Estimated by a model fitted to DFT

1. fluorite calcium fluoride, Na-Sn pair (Na_Ca–Sn_Ca): ML-estimated HSE06 hybrid DFT binding energy of the complex ((Na_Ca–Sn_Ca)^-3 formed from Na_Ca^-1 + Sn_Ca^-2, isolated defects minus complex) -0.61 eV
2. α-SnO in P4/nmm, Nb on Sn's site next to Si on Sn's site: ML-predicted HSE06 hybrid DFT binding energy of the complex ((Nb_Sn–Si_Sn)^+1 formed from Nb_Sn^+1 + Si_Sn^0, isolated defects minus complex) 0.06 eV
3. 2H-WS2 in P63/mmc, Be on W's site next to P on W's site: ML-estimated HSE06 hybrid DFT binding energy of the complex ((Be_W–P_W)^-3 formed from Be_W^-2 + P_W^-1, isolated defects minus complex) -0.63 eV
4. α-quartz silica, vacancy-N pair (V_O–N_i): ML-estimated HSE06 hybrid DFT binding energy of the complex ((V_O–N_i)^0 formed from V_O^0 + N_i^0, isolated defects minus complex) 2.31 eV
5. c-indium oxide, Be-F pair (Be_In–F_i): ML-predicted HSE06 hybrid DFT binding energy of the complex (E_F = E_v + E_g/2, isolated defects minus complex) 0.5 eV
6. 3C-silicon carbide, Sn-Te pair (Sn_C–Te_Si): estimated HSE06 hybrid DFT binding energy of the complex (p-type limit, E_F = E_v, isolated defects minus complex) -0.92 eV
7. zinc-blende gallium arsenide in F-43m, Fe-Ga pair (Fe_Ga–Ga_As): ML-estimated HSE06 hybrid DFT binding energy of the complex (neutral pair from neutral constituents, isolated defects minus complex) 0.89 eV
8. β-gallium oxide, C-N pair (C_O–N_O): ML-predicted HSE06 hybrid DFT binding energy of the complex ((C_O–N_O)^+4 formed from C_O^+4 + N_O^0, isolated defects minus complex) 1.74 eV
9. rhombohedral lanthanum aluminate in R-3c, Mg-Si pair (Mg_La–Si_Al): ML-estimated HSE06 hybrid DFT binding energy of the complex ((Mg_La–Si_Al)^+2 formed from Mg_La^+1 + Si_Al^+1, isolated defects minus complex) 0.05 eV
10. alpha-alumina, vacancy-O pair (V_Al–O_i): surrogate HSE06 hybrid DFT binding energy of the complex (n-type limit, E_F = E_c, isolated defects minus complex) -1.02 eV
11. rutile tin dioxide, Zn-Ni pair (Zn_Sn–Ni_i): estimated HSE06 hybrid DFT binding energy of the complex (p-type limit, E_F = E_v, isolated defects minus complex) 1.33 eV
12. hexagonal gallium nitride, La-vacancy pair (La_Ga–V_Ga): surrogate HSE06 hybrid DFT binding energy of the complex ((La_Ga–V_Ga)^+1 formed from La_Ga^0 + V_Ga^+1, isolated defects minus complex) 1.52 eV
13. hafnium oxide in Pca2_1, Cd-N pair (Cd_Hf–N_i): surrogate HSE06 hybrid DFT binding energy of the complex (n-type limit, E_F = E_c, isolated defects minus complex) -0.14 eV
14. zircon (ZrSiO4), Nb-Zn pair (Nb_Si–Zn_Si): surrogate HSE06 hybrid DFT binding energy of the complex ((Nb_Si–Zn_Si)^+2 formed from Nb_Si^+1 + Zn_Si^+1, isolated defects minus complex) 0.02 eV
15. wurtzite zinc oxide in P6_3mc, Cd-K pair (Cd_Zn–K_i): surrogate HSE06 hybrid DFT binding energy of the complex ((Cd_Zn–K_i)^+1 formed from Cd_Zn^0 + K_i^+1, isolated defects minus complex) 0.12 eV
16. ceria (CeO2) in Fm-3m, P on O's site next to interstitial Na: ML-predicted HSE06 hybrid DFT binding energy of the complex ((P_O–Na_i)^+6 formed from P_O^+5 + Na_i^+1, isolated defects minus complex) -0.27 eV